# A fitted model's guesses for possibly hypothetical materials (not first-principles results)

formula  symmetry  method  result
CuPd(110) on LaGaO3(100) (orthorhombic perovskite structure)  -  ML-r2SCAN+rVV10  interfacial spacing d 1.82 Å
Co5Sb  Cmmm, No. 65  ML-r²SCAN  VLT (10 nm film) 24.3 %